Machine-learning estimates for possibly hypothetical materials.

orthorhombic K₂SnF₄·H₂O (Pnma) by ML-r2SCAN (remark: without LO-TO splitting) -> maximum zone-center phonon frequency (no LO-TO splitting) 3648 cm^-1
orthorhombic Y₂AlSbS₇ (Imma) by ML-r2SCAN (remark: without LO-TO splitting) -> maximum zone-center phonon frequency (no LO-TO splitting) 408 cm^-1
MgAu2F8 (P4/mcc) by ML-r2SCAN (remark: without LO-TO splitting) -> maximum zone-center phonon frequency (no LO-TO splitting) 646 cm^-1
orthorhombic Ag₂Te₂O₅ (Ima2) by ML-r2SCAN (remark: without LO-TO splitting) -> maximum zone-center phonon frequency (no LO-TO splitting) 727 cm^-1
trigonal Ni-Ir-Pt compound NiIrPt (P3̄m1) by ML-r2SCAN (remark: without LO-TO splitting) -> maximum zone-center phonon frequency (no LO-TO splitting) 234 cm^-1
orthorhombic cesium gold chloride Cs₂AuCl (Cmcm) by ML-r2SCAN+rVV10 (remark: without LO-TO splitting) -> maximum zone-center phonon frequency (no LO-TO splitting) 150 cm^-1
monoclinic dysprosium platinum fluoride DyPtF₇ (P2₁/c) by ML-r2SCAN (remark: without LO-TO splitting) -> maximum zone-center phonon frequency (no LO-TO splitting) 666 cm^-1
tetragonal Lu₂Zn₄ThO₄S₅ (I4̄m2) by ML-r2SCAN (remark: without LO-TO splitting) -> maximum zone-center phonon frequency (no LO-TO splitting) 599 cm^-1
tetragonal Ba₂GdAlSbN₅ (I4̄2d) by ML-HSE06 (remark: without LO-TO splitting) -> maximum zone-center phonon frequency (no LO-TO splitting) 784 cm^-1
tetragonal thallium zinc fluoride Tl₃ZnF₇ (P4/mbm) by ML-r2SCAN+U (remark: without LO-TO splitting) -> maximum zone-center phonon frequency (no LO-TO splitting) 489 cm^-1
orthorhombic lanthanum aluminum nitride La₄AlN₅ (Cmc2₁) by ML-r2SCAN+rVV10 (remark: without LO-TO splitting) -> maximum zone-center phonon frequency (no LO-TO splitting) 678 cm^-1
monoclinic strontium zirconium titanium oxide Sr₄Zr₃Ti₃O₁₆ (Pm) by ML-r2SCAN0 (remark: without LO-TO splitting) -> maximum zone-center phonon frequency (no LO-TO splitting) 863 cm^-1